Properties predicted by machine learning for real and hypothetical materials (not calculations).

* YOsH$_{5}$ in Cmcm, (010) slab: ML-r²SCAN+rVV10 ionization energy 4.44 eV